Estimates, from a fitted model

The ML-estimated lattice parameter a associated with tetragonal LiLaO2 (lithium lanthanum oxide) [I41/amd] is 0.4252 nm.
> what's the room-temperature ML-estimated elastic constant C11 of intermetallic Pd0.9977Mo0.0023?
240 GPa